Estimates from a network trained on simulations for materials that may not exist (not simulated directly).

With ML-r²SCAN+rVV10 with HSE06 band edges, we obtain for the Hf-terminated SrHfO3(010)/CuZn(110) interface a Schottky barrier height for electrons of 2.62 eV.